Learned estimates of DFT results for known or invented materials.

1. LiAlTe₂ in P4̄m2: ML-r2SCAN meta-GGA clamped-ion permittivity ε∞ computed with the r2SCAN functional 5.7
2. MgRuTaO6 in P42nm, interstitial Mg, in the growth that favours it most: ML-r²SCAN with HSE06 band edges (remark: further charges may be stable) formation energy with the Fermi level at midgap 0.7 eV